Estimates, from a fitted model

# ML-estimated lattice thermal conductivity [W/(m K)]; ML-estimated thermal conductivity κ [W/(m K)]; ML-estimated melting temperature [K]; ML-estimated volume per atom [Å³]
Sr5In2As6, 1.25, 1.2, 1500, 28.3
SmAgP, 2.44, 1.6, 1800, 20.8
SrCrZn₂Sb₃, 1.44, 1.5, 1200, 25.1
SmAl₅Rh, 7.1, 40, 1700, 18.17
AgS3CdAl, 1.42, 0.79, 1300, 22.3
ZrInAu, 9.0, 6.9, 1600, 21.8
Ca₀.₉₈Fe₄Sb₃.₀₂As₉.₀₆ [Im3̄], 2.66, 2.2, 1200, 18.25
GdCoSb, 3.16, 3.7, 1600, 20.8
Pd₀.₉₉Ir₀.₀₁Bi₂, 1.53, 19, 790, 24.6
BN₂.₇O₀.₃Cl₂, 1.82, 2.3, 380, 17.74
In₃SbGeTe₇, 0.60, 0.48, 840, 32.8
Cu0.1Ag0.9InSe2 [I-42d], 0.61, 1.0, 1100, 27.0
KTe₂Bi, 0.90, 0.78, 1000, 36.3
Li3Se2, 2.17, 2.6, 1200, 18.25
Na2In2As3, 1.11, 1.6, 1000, 25.3
YSiSb, 5.9, 16, 1600, 23.2